Predictions of a model fitted to DFT (not simulated directly).

With ML-r2SCAN+rVV10 with HSE06 band edges, we obtain for a Xe(110) [Fm-3m]/TbVO4(100) [I4_1/amd] junction (remark: 4f levels left out) a valence offset (film less substrate) of 0.44 eV.
With ML-r2SCAN+rVV10 with HSE06 band edges, we obtain for monolayer MoS2 on W(110) (remark: this method failed a lab check) an electron barrier of 0.79 eV.
With ML-r²SCAN, we obtain for monoclinic Rb3YAc2O6(20-1) (C2/m, no. 12) an ionization potential of 2.93 eV.
Calculations on monoclinic Cs3Rb15Ag2F20 (C2/m, no. 12) with ML-HSE06 yield a predicted band gap of 4.83 eV.